Approximate values from a learned model.

ML-r2SCAN with hybrid band edges run on a-Ba₂Bi₂O₅/4H-SiC (remark: a learned potential made the glass; this method failed a lab check) finished: electron barrier = -0.46 eV
ML-r2SCAN+rVV10 with HSE06 band edges run on rhombohedral hafnium disulfide (space group R3̄m), Mn atom occupying a Hf lattice site (MnHf), defect formation energy minimized over growth conditions (remark: further charges may be stable) finished: formation energy with Fermi level in mid gap = 0.79 eV